Surrogate-model predictions

film of Rh2P (111) on Tm (10-10) | ML-r2SCAN+rVV10 | work of separation (WoS) 3.9 J m⁻²
film of FeP2 (101) on Na2Se (111) | ML-r2SCAN+rVV10 | work of separation (WoS) 0.4 J m⁻²
Pm-3m FeCo(110) on Pmn21 TaIrTe4(001) | ML-r2SCAN+rVV10 | work of separation (WoS) 1.4 J m⁻²
film of YNi2 (110) on W2C (010) | ML-r2SCAN+rVV10 | work of separation (WoS) 4.6 J m⁻²
film of TiTe2 (0001) on Lu (10-10) | ML-r2SCAN+rVV10 | work of separation (WoS) 2 J m⁻²
film of MgH2 (110) on rhombohedral GeTe (11-20) | ML-r2SCAN+rVV10 | work of separation (WoS) 0.4 J m⁻²
film of TaGe2 (0001) on CrB4 (001) | ML-r2SCAN+rVV10 | work of separation (WoS) 3.5 J m⁻²
film of V5Si3 (101) on Ti5Al2C3 (0001) | ML-r2SCAN+rVV10 | work of separation (WoS) 4.3 J m⁻²
P-3m1 PtS2(0001) on R-3m Ba3Nb2O8(0001) | ML-r2SCAN+rVV10 | work of separation (WoS) 0.3 J m⁻²
film of hexagonal C (0001) on CrSi2 (10-10) | ML-r2SCAN+rVV10 (remark: this method failed a lab check: work of separation) | work of separation (WoS) 1 J m⁻²
film of HfMo2 (100) on Nb3Pt (100) | ML-r2SCAN+rVV10 | work of separation (WoS) 6.1 J m⁻²
film of Ni3P (101) on LaCd (110) | ML-r2SCAN+rVV10 | work of separation (WoS) 3 J m⁻²
Cmcm TiSi2(010) on Cmmm Ta5B6(010) | ML-r2SCAN+rVV10 | work of separation (WoS) 4.7 J m⁻²
film of InTaO4 (110) on KPrS2 (10-14) | ML-r2SCAN+rVV10 | work of separation (WoS) 0.9 J m⁻²
I41md TaAs(001) on I4/mcm Hf2Si(001) | ML-r2SCAN+rVV10 | work of separation (WoS) 5.2 J m⁻²
film of ZrB12 (110) on Li3N (10-10) | ML-r2SCAN+rVV10 (remark: this method failed a lab check: work of separation) | work of separation (WoS) 2.5 J m⁻²
film of CdP2 (010) on Rb2PtCl6 (100) | ML-r2SCAN+rVV10 | work of separation (WoS) 0.5 J m⁻²
Pt(111) on Ti-ended Ti3SiC2(0001) (312 MAX structure) | ML-r2SCAN+rVV10 (remark: this method has passed no lab check, and failed one on pairs that react) | interfacial cleavage energy 6.2 J m⁻²
Pnma Ir3Si4(100) on R-3m Ca2PI(0001) | ML-r2SCAN+rVV10 (remark: this method failed a lab check: work of separation) | work of separation (WoS) 0.4 J m⁻²
film of NdS2 (100) on Cu3NbSe4 (100) | ML-r2SCAN+rVV10 | work of separation (WoS) 1 J m⁻²
film of ErMg (110) on SrTiO3 (110) | ML-r2SCAN+rVV10 (remark: this method failed a lab check: work of separation) | work of separation (WoS) 2.7 J m⁻²
film of Ni3S2 (10-11) on CoCr2O4 (100) | ML-r2SCAN+rVV10 (remark: this method failed a lab check: work of separation) | work of separation (WoS) 1.4 J m⁻²
film of NiSi (001) on MnBi (10-10) | ML-r2SCAN+rVV10 | work of separation (WoS) 1.7 J m⁻²
film of Fe3Si (110) on Rb2Se (110) | ML-r2SCAN+rVV10 (remark: this method failed a lab check: work of separation) | work of separation (WoS) 0.9 J m⁻²
P4/nmm Bi2OS2(001) on P63mc PbI2(0001) [4H polytype] | ML-r2SCAN+rVV10 | work of separation (WoS) 0.3 J m⁻²
film of NdZn (110) on In4Te3 (010) | ML-r2SCAN+rVV10 (remark: this method failed a lab check: work of separation) | work of separation (WoS) 1.1 J m⁻²
film of hexagonal NbN (10-12) on NbIr (100) | ML-r2SCAN+rVV10 | work of separation (WoS) 5.2 J m⁻²
film of Ti2O (0001) on HoTl (111) | ML-r2SCAN+rVV10 | work of separation (WoS) 3.1 J m⁻²
Pb (111) deposited on B-terminated rhombohedral MoB2-structured MoB2 (0001) | ML-r2SCAN+rVV10 (remark: this method has passed no lab check, and failed one on pairs that react) | interfacial cleavage energy 1.5 J m⁻²
Mg (0001) deposited on Ta-terminated CuAl2-structured Ta2B (001) | ML-r2SCAN+rVV10 (remark: this method has passed no lab check, and failed one on pairs that react) | interfacial cleavage energy 2.4 J m⁻²
film of Pd20Te7 (11-20) on Ti (0001) | ML-r2SCAN+rVV10 | work of separation (WoS) 4.1 J m⁻²
Im-3m V(100) on Pm-3m VTc(111) | ML-r2SCAN+rVV10 | work of separation (WoS) 5.9 J m⁻²